According to ML-r2SCAN, the (112) surface of SrGa9Zn2 (I41/amd) has a specific surface energy of 0.57 J/m².

At the ML-r2SCAN level, the (010) surface plane of monoclinic Mn3Sn3Te2O16 (Cm) shows a specific surface energy of 0.97 J/m².

At the ML-r2SCAN level, the (11-20) surface plane of trigonal Sr3Y3AsO4 (P3m1) shows a specific surface energy of 0.69 J/m².

At the ML-r2SCAN level, the (20-21) surface plane of hexagonal Ni2ZrSi (P63/mmc) shows a specific surface energy of 2.29 J/m².

According to ML-r²SCAN+rVV10, the (110) surface plane of monoclinic Ba12Hf3Zr3S26 (P2) has a specific surface energy of 0.65 J/m².

At the ML-r2SCAN level, the (211) surface plane of cubic Mg2RuRh (Fm-3m) shows a specific surface energy of 1.70 J/m².

According to ML-r2SCAN, the (0001) surface plane of hexagonal W3Si2C2 (P63/mmc) has a specific surface energy of 2.03 J/m².

According to ML-r2SCAN, the (0001) surface plane of trigonal WMo2Te2Se4 (P3m1) has a specific surface energy of 0.07 J/m².

According to ML-r2SCAN, the (001) surface of Pd7Te4 (P21212) has a specific surface energy of 0.70 J/m².

At the ML-r2SCAN level, the (001) surface plane of tetragonal Zr3Mn2Pd (P4/mmm) shows a specific surface energy of 1.51 J/m².

According to ML-r2SCAN, the (0001) surface plane of hexagonal Ba2SrY7Mg8Sc14C8 (P63/mmc) has a specific surface energy of 0.50 J/m².

At the ML-r2SCAN level, the (12-1) surface plane of triclinic Zr7O11N2 (P1) shows a specific surface energy of 1.20 J/m².

According to ML-r2SCAN, the (01-12) surface plane of trigonal Sc2Au4Pb3 (P-3m1) has a specific surface energy of 0.64 J/m².

At the ML-r²SCAN+rVV10 level, the (001) surface plane of triclinic Ta4Be6Ga3N11 (P-1) shows a specific surface energy of 0.76 J/m².

At the ML-r2SCAN level, the (0001) surface of SrAl2Ge2 (P-3m1) shows a specific surface energy of 0.83 J/m².

According to ML-r2SCAN, the (111) surface plane of orthorhombic Mn2Ta3Ge4 (Pnma) has a specific surface energy of 1.57 J/m².